Estimates, from a fitted model

Table. ML-estimated forbidden gap [eV].
MoYbIO4: 2.6
Mn2La2O7 (No. 227): 1.7
Sc21Rb6Se34Cl: 1.5
HCo(WO4)2: 2.5
Cu2Zn0.72Cd0.28SnS4: 1.4
Ga0.15Al0.85P: 2.5
Lu0.78Ho0.22PS4: 3.0
CeO0.3Se1.7Tl: 1.5
SrDy1.99Tm0.01O4: 5.3
Rb0.1K0.9Nd2NbO6 (No. 12): 4.3
Mn0.58Zn0.42SiN2: 3.7
MgF0.5P0.5S3 (R-3): 3.2
CuTa2O6: 2.6
GeS0.94Te0.06: 1.5
PbCs2I5Br: 1.7
K2Sn0.8Pb0.2Cl6 (No. 225): 3.7